Compound & Symmetry & System & Theory & Remark & Result \\
\hline
SrGe$_{3}$ & P6$_{3}$/mmc, no. 194 & Vac$_{Ge}$ migration, path: the easiest & ML-r²SCAN on a learned potential's paths & - & activation energy for migration 0.26 eV \\
BaLaCuSe$_{3}$ (011) & Cmcm, no. 63 & from the bulk band edges & ML-hybrid DFT (HSE06) & - & ionisation energy 5.88 eV \\
Rh$_{3}$Fe gate on amorphous hafnium oxide & - & - & ML-DFT (r2SCAN) & a learned potential made the glass; this method failed a lab check & EWF 4.59 eV \\
FeP (iron monophosphide) & Pnma, no. 62 & (011) face & ML-RPBE & - & RPBE adsorption energy of N 0.63 eV \\